{"compound": "BaNa2SnS4", "space_group": "No. 152", "system": "Cr_Na defect, at the chemical potential limit most favorable to the defect", "method": "ML-r²SCAN with HSE06 band edges", "remark": "further charges may be stable", "formation energy with the Fermi level at midgap [eV]": 1.38}